Surrogate-model predictions

Formula & Symmetry & Case & Theory & Remark & Result \\
\hline
rhombohedral LaAlO3 & R-3c & complex of Ca at a La site and Cd on the La site & surrogate HSE06 & - & binding energy, neutral complex from neutral partners 0.43 eV \\
Ga2O3 & C2/m & Ba migration by the vacancy mechanism, β-phase, on Ga's site, paired with a vacancy of Ga, charge -4 & ML-estimated HSE06 & - & diffusion barrier 2.43 eV \\
AlN & P63mc & diffusing B interstitials, q = +1, wurtzite & ML-predicted r2SCAN & - & migration barrier 1.25 eV \\
β-Si3N4 & - & gallium in place of one silicon atom beside a B_Si substitution & ML-HSE06 & - & binding energy in the neutral charge state 0.66 eV \\
Si2N2O & Cmc21 & first-neighbour pair formed by Cd occupying one Si site and P on the Si sublattice & ML-predicted HSE06 & shallow levels aren't counted & ε(-1/-3) above the valence band maximum 5.84 eV \\
crystalline InGaZnO4, with Ga and Zn ordered in rows & - & Ga substituting for O paired with Na at a Zn site & ML-predicted HSE06 & shallow levels aren't counted & transition level above valence band (+4/+2) 1.59 eV \\
wurtzite BeO & P63mc & Ti on Be's site next to interstitial Na & estimated HSE06 & - & binding energy associated with Ti_Be(+2) + Na_i(+1) → Ti_Be–Na_i(+3) -1.47 eV \\
ZB GaAs & - & S-on-As substitution paired with one Al atom in place of a host Ga atom at nearest-neighbour distance & ML-HSE06 & - & neutral binding energy 0.07 eV \\
CaF2 & - & K_Ca–V_Ca complex carrying total charge -3, fluorite-type & ML-r2SCAN & - & long-range migration barrier 2.4 eV \\
α-quartz SiO2 & P3221 & Se at an O site beside S in place of one O atom & ML-predicted HSE06 & shallow levels aren't counted & ε(+2/+1) − E_V 1.58 eV \\
zinc-blende GaP & F-43m & Mo in place of one Ga atom paired with a Ni atom occupying a Ga site & ML-predicted HSE06 & shallow levels aren't counted & (0/-1) level measured from the valence band maximum 1.42 eV \\
3C-SiC & - & Al_C substitutional defect in the first coordination shell of the Al_Si substitutional defect & surrogate HSE06 & shallow levels aren't counted & ε(0/-1) referenced to the valence band edge 1.65 eV \\